Calculated results with some random noise added

approximate HSE06 run on β-gallium oxide (space group C2/m, monoclinic), Cl–Ge complex (Cl_O–Ge_Ga) finished: charge-state transition level (+2/0) under the CBM = 0.41 eV
approximate HSE06 run on diamond cubic silicon, Al–N complex (Al_Si–N_Si) finished: complex binding energy (positive means attraction) for Fermi energy at the conduction band edge = 0.94 eV